These calculated values have been blurred a little, so none is exact

β-Ga2O3, Mg on the Ga sublattice adjacent to Al occupying one Ga site by approximate HSE06 => reaction energy gain for Al_Ga(0) + Mg_Ga(-1) → Al_Ga–Mg_Ga(-1) -0.11 eV
monoclinic HfO2, complex of one Sn atom in place of a host Hf atom and the Al-on-Hf substitution at nearest-neighbour separation by approximate HSE06 => binding energy for Al_Hf(0) + Sn_Hf(0) → Al_Hf–Sn_Hf(0) 0.31 eV
cubic Sc2O3, single Sc vacancy and Zr occupying one Sc site on neighbouring sites by approximate HSE06 => pair binding energy at total charge -2 1.15 eV
Hf0.5Zr0.5O2 in hafnia's polar orthorhombic form, with Hf and Zr in alternate (001) planes, F on O's site next to Ga on Hf's site by approximate HSE06 => binding energy (positive if they attract) (F_O(+1) + Ga_Hf(0) → F_O–Ga_Hf(+1)) 0.08 eV